{"compound": "Mg4MnTe4Se", "space_group": "No. 8", "method": "ML-r²SCAN+rVV10 and HSE06", "second-order elastic constant C66 [GPa]": 10.5}
{"compound": "CaBe3O4", "space_group": "No. 121", "method": "ML-DFT-r2SCAN", "second-order elastic constant C66 [GPa]": 120.2}
{"compound": "ScZr2Pd3", "space_group": "No. 123", "method": "ML-DFT-r2SCAN", "second-order elastic constant C66 [GPa]": 33.9}
{"compound": "Ca5Sc4Pt4", "space_group": "No. 87", "method": "ML-DFT-r2SCAN", "second-order elastic constant C66 [GPa]": 21.7}
{"compound": "La6Bi3Te2In", "space_group": "No. 12", "method": "ML-r²SCAN+rVV10", "second-order elastic constant C66 [GPa]": 21.6}
{"compound": "CaYNiFeO6", "space_group": "Pc", "method": "ML-r²SCAN+U and HSE06", "second-order elastic constant C66 [GPa]": 90.5}
{"compound": "Mn10Zn2Cd2Cu3O24", "space_group": "No. 15", "method": "ML-r²SCAN+U", "second-order elastic constant C66 [GPa]": 65.6}
{"compound": "Sc6Ge2LaTe3", "space_group": "No. 12", "method": "ML-DFT-r2SCAN", "second-order elastic constant C66 [GPa]": 39.6}
{"compound": "BaPdAl", "space_group": "No. 44", "method": "ML-DFT-r2SCAN", "second-order elastic constant C66 [GPa]": 15.8}
{"compound": "V2Hf3Ag2", "space_group": "No. 12", "method": "ML-DFT-r2SCAN", "second-order elastic constant C66 [GPa]": 53.0}
{"compound": "Co2MnSe6", "space_group": "No. 12", "method": "ML-r²SCAN+rVV10", "second-order elastic constant C66 [GPa]": 12.4}
{"compound": "La3ZrAl4", "space_group": "No. 123", "method": "ML-DFT-r2SCAN", "second-order elastic constant C66 [GPa]": 60.8}
{"compound": "Sn3(IO3)2Cl4", "space_group": "No. 15", "method": "ML-DFT-r2SCAN", "second-order elastic constant C66 [GPa]": 10.2}
{"compound": "PbHgO", "space_group": "No. 129", "method": "ML-DFT-r2SCAN", "second-order elastic constant C66 [GPa]": 20.0}
{"compound": "CaAl4Ge3", "space_group": "No. 123", "method": "ML-DFT-r2SCAN", "second-order elastic constant C66 [GPa]": 29.7}
{"compound": "cesium tetrathiotungstate", "space_group": "No. 62", "method": "ML-r²SCAN+rVV10", "second-order elastic constant C66 [GPa]": 8.9}